Machine-learning estimates for possibly hypothetical materials (not first-principles results)

Calculations on NaBr(110)/PS4(11-1) (C2/c) with ML-r2SCAN+rVV10 (remark: this method failed a lab check) yield a work of separation (WoS) of 0.18 J/m^2.
With ML-r2SCAN+rVV10, we obtain for P-4m2 Si3Ge(112) [diamond structure (110)] on C2221 BaNb2O6(001), fit 2 (remark: this method failed a lab check) a work of separation (WoS) of 1.28 J/m^2.
With ML-r2SCAN+rVV10, we obtain for TiRu(111)/AuSn(0001) (remark: this method failed a lab check) a work of separation (WoS) of 3.55 J/m^2.
With ML-r2SCAN+rVV10, we obtain for KF(100)/MgCN2(01-12) (remark: this method failed a lab check) a work of separation (WoS) of 0.43 J/m^2.
With ML-r2SCAN+rVV10, we obtain for Ag2O3(010)/HfSe3(001) (remark: this method failed a lab check) a work of separation (WoS) of 0.88 J/m^2.
Calculations on I-42d ZnGeAs2(100) on I-4 Cu2ZnSnS4(001) with ML-r2SCAN+rVV10 (remark: this method failed a lab check) yield a work of separation (WoS) of 1.37 J/m^2.
Calculations on Nb4AlC3(0001)/Lu(0001) with ML-r2SCAN+rVV10 (remark: this method failed a lab check) yield a work of separation (WoS) of 3.58 J/m^2.
With ML-r2SCAN+rVV10, we obtain for Fe4N(110)/trigonal SiO2(01-11), coincidence cell 3 (remark: this method failed a lab check) a work of separation (WoS) of 2.09 J/m^2.
Calculations on CoAl(110)/CaMg2N2(0001) with ML-r2SCAN+rVV10 (remark: this method failed a lab check) yield a work of separation (WoS) of 1.17 J/m^2.
With ML-r2SCAN+rVV10, we obtain for Ni2Ge(100)/La3TaO7(100) (remark: this method failed a lab check) a work of separation (WoS) of 1.39 J/m^2.
With ML-r2SCAN+rVV10, we obtain for WS2(0001)/BeSe(110) (remark: this method failed a lab check) a work of separation (WoS) of 0.23 J/m^2.
Calculations on Fm-3m Xe(100) on P63mc CdSe(11-20) with ML-r2SCAN+rVV10 (remark: this method failed a lab check) yield a work of separation (WoS) of 0.14 J/m^2.